- hexagonal K6MnN3 [P-6], neutral nitrogen vacancy (V_N), N-rich: ML-r2SCAN formation energy 1.08 eV
- monoclinic InPd6Pt6Au4 [C2/m]: ML-PBEsol phonon-limited resistivity at 300 K 16.4 μΩ cm
- amorphous As9Ge34Se7Te50: ML-r2SCAN+D3 (remark: a learned potential made the glass) predicted gap without tail states 0.99 eV
- InxGa1−xP (x = 0.75)/InAs1−xPx (x = 0.875) heterostructure, pseudomorphic on GaAs0.9375Sb0.0625(001): ML-HSE06 with spin–orbit coupling (remark: this method failed a lab check) electron barrier from the first layer into the second -0.15 eV
- monoclinic SrMgAl2O5(001) slab [P21/c], from the bulk band edges: ML-HSE06 ionization energy 7.24 eV
- selenium in hexagonal close-packed cobalt at 900 K: ML-r2SCAN free energy of segregation to grain boundaries -0.69 eV
- orthorhombic copper(II) tantalate(001) slab [Pnma]: ML-r2SCAN surface energy 1.03 J/m²
- orthorhombic gallium oxide hydroxide [Pmn21]: ML-HSE06 predicted band gap 5.34 eV
- TiIrSb [F-43m]: ML-r2SCAN+rVV10 formation energy -0.94 eV per atom
- amorphous Hf60Si25Ge15 oxide: ML-r2SCAN (remark: a learned potential made the glass) static dielectric constant 11.9
- amorphous Ge0.44Ti0.3La0.26O1.87: ML-r2SCAN+rVV10 (remark: a learned potential made the glass) density 4.79 g/cm³
- β-Al0.75In0.5Ga0.75O3/β-(AlxGa1−x)2O3 (x = 0.625) heterostructure, pseudomorphic on β-Al0.5Ga1.5O3(010): an ML model of a dielectric-dependent hybrid with spin–orbit coupling (remark: this method failed a lab check) hole barrier from the first layer into the second 0.16 eV
- PtSi (101)/GaSb (100) junction, coincidence cell 2: ML-r2SCAN+rVV10 (remark: this method failed a lab check) work of separation 1.75 J/m²
- NiAu2F8 [P21/c], F vacancy: ML-r2SCAN with HSE06 band edges (remark: further charges may be stable) transition level above valence band (+1/0) 1.25 eV
- Se in the Cu matrix (T = 750 K): ML-r2SCAN free energy of segregation to grain boundaries -0.79 eV
- orthorhombic Nb2MoBC2 [Cmcm]: ML-PBEsol phonon-limited resistivity at 300 K 30.8 μΩ cm